InP0.1875As0.8125/GaSb0.8125As0.1875, (110) orientation, at the in-plane lattice constant of GaSb by ML-HSE06 + spin-orbit coupling (remark: this method failed a lab check) → VBM of the first layer relative to the second layer -0.60 eV
GaSb0.9375As0.0625/InP0.875As0.125, (001) orientation, at the in-plane lattice constant of InAs by ML-HSE06 + spin-orbit coupling (remark: this method failed a lab check) → VBM of the first layer relative to the second layer 0.77 eV